Estimated by a model fitted to DFT

With ML-HSE06, we obtain for a defect pair of an interstitial Ni atom and an interstitial C atom in diamond cubic silicon (space group Fd-3m) an association energy (positive = bound) for EF at midgap of 0.88 eV.
With surrogate HSE06, we obtain for a defect pair of Zn at the Y position and C at the O position in cubic yttrium oxide (space group Ia-3) an association energy (positive = bound) for C_O^2- + Zn_Y^- → (C_O–Zn_Y)^3- of 0.14 eV.
Calculations on a defect pair of W at the In position and Mg at the In position in zinc-blende indium phosphide (space group F-43m) with estimated HSE06 yield an association energy (positive = bound) for Mg_In^- + W_In^3+ → (Mg_In–W_In)^2+ of 0.75 eV.
With estimated HSE06, we obtain for a defect pair of Si at the Ge position and Mg at the Ge position in α-quartz germanium dioxide (space group P3121) an association energy (positive = bound) for Mg_Ge^2+ + Si_Ge^0 → (Mg_Ge–Si_Ge)^2+ of 0.47 eV.
Calculations on a defect pair of C at the O position and C at the Al position in theta-alumina with ML-estimated HSE06 yield an association energy (positive = bound) for neutral defects of 4.61 eV.
With ML-estimated HSE06, we obtain for C on O's site next to interstitial K in monoclinic HfO2 (space group P21/c) an association energy (positive = bound) for EF at midgap of 0.39 eV.
With surrogate HSE06, we obtain for a defect pair of an interstitial Mn atom and an interstitial Cr atom in HfZrO4 (HZO) (space group Pc) (compositionally ordered alloy) an association energy (positive = bound) for Cr_i^0 + Mn_i^0 → (Cr_i–Mn_i)^0 of 0.78 eV.
With ML-estimated HSE06, we obtain for a defect pair of an interstitial Li atom and an interstitial Cr atom in low quartz (silica) an association energy (positive = bound) for EF at midgap of -0.49 eV.
Calculations on a defect pair of an interstitial H atom and an interstitial Cu atom in α-gallium nitride with estimated HSE06 yield an association energy (positive = bound) for Cu_i^+ + H_i^- → (Cu_i–H_i)^0 of 1.28 eV.
Calculations on B on Zn's site next to interstitial C in zinc-blende ZnSe (space group F-43m) with ML-HSE06 yield an association energy (positive = bound) for B_Zn^+ + C_i^0 → (B_Zn–C_i)^+ of 1.11 eV.
With estimated HSE06, we obtain for a defect pair of an interstitial H atom and Sc at the Si position in beta-silicon nitride an association energy (positive = bound) for Sc_Si^- + H_i^+ → (Sc_Si–H_i)^0 of 1.23 eV.
With ML-HSE06, we obtain for a defect pair of Nb at the Ga position and In at the Ga position in cubic gallium arsenide an association energy (positive = bound) for In_Ga^0 + Nb_Ga^+ → (In_Ga–Nb_Ga)^+ of 0.05 eV.